formula; symmetry; theory; bulk modulus of elasticity [GPa]
CaLaCuSe3; Cmcm; ML-r2SCAN+rVV10; 48
Rb2TlAlO4; I-4; ML-r²SCAN; 59
RbGe2F5; C2/c; ML-r²SCAN; 13
Li4Al9In8; P42/mnm; ML-r²SCAN; 53